According to ML-r2SCAN meta-GGA, a neutral Mg vacancy in Ag2MgO2 (space group Immm) (Mg-rich) has a formation enthalpy of 7.16 eV.

According to ML-r2SCAN meta-GGA, a neutral Pd vacancy in Pd2SeS (space group P-4m2) (Pd-rich) has a formation enthalpy of 1.87 eV.

According to ML-r2SCAN meta-GGA, a neutral Nb vacancy defect in orthorhombic Nb₂HfGe (space group Cmcm) (Nb-rich) has a formation enthalpy of 2.59 eV.

According to ML-r²SCAN+rVV10, a neutral O vacancy defect in scheelite-type potassium perrhenate (O-rich) has a formation enthalpy of 4.29 eV.

At the ML-r2SCAN meta-GGA level, a neutral O vacancy in OsSbO (space group P21/c) (O-rich) shows a formation enthalpy of 4.17 eV.

According to ML-r2SCAN meta-GGA, a neutral Ir vacancy defect in orthorhombic Ir₃Mg₅ (space group Cmmm) (Ir-rich) has a formation enthalpy of 0.90 eV.

According to ML-r2SCAN meta-GGA, a neutral W vacancy defect in tetragonal WO₃ (tungsten(VI) oxide) (space group P4/ncc) (W-rich) has a formation enthalpy of 13.87 eV.

At the ML-r2SCAN meta-GGA level, a neutral Mg vacancy defect in hexagonal In₂Ni₃Mg (space group P6/mmm) (Mg-rich) shows a formation enthalpy of 2.04 eV.

At the ML-r²SCAN+rVV10 level, a neutral Ag vacancy in AgV2Te4 (space group Pm) (Ag-rich) shows a formation enthalpy of 0.19 eV.

According to ML-r2SCAN meta-GGA, a neutral Ir vacancy defect in tetragonal Ta₂₆Hf₁₆Ir₁₉ (space group I4/mmm) (Ir-rich) has a formation enthalpy of 1.98 eV.

According to ML-r²SCAN+U, a neutral P vacancy in BaFe2Nb2(PO4)6 (space group R3) (P-rich) has a formation enthalpy of 12.01 eV.

According to ML-r2SCAN meta-GGA, a neutral N vacancy in Zr4CoN2 (space group Cmcm) (N-rich) has a formation enthalpy of 4.26 eV.

At the ML-r²SCAN+U level, a neutral Cu vacancy defect in triclinic CuCa₂TeO₆ (space group P1̄) (Cu-rich) shows a formation enthalpy of 3.29 eV.

According to ML-r2SCAN meta-GGA, a neutral Tb vacancy in TbRuZnB (space group P212121) (Tb-rich) has a formation enthalpy of 3.92 eV.

At the ML-r2SCAN meta-GGA level, a neutral O vacancy defect in tetragonal V₄Lu₃TlO₁₆ (space group P4̄m2) (O-rich) shows a formation enthalpy of 2.21 eV.

At the ML-r2SCAN meta-GGA level, a neutral B vacancy defect in tetragonal Al₂B (space group I4/mcm) (B-rich) shows a formation enthalpy of 1.28 eV.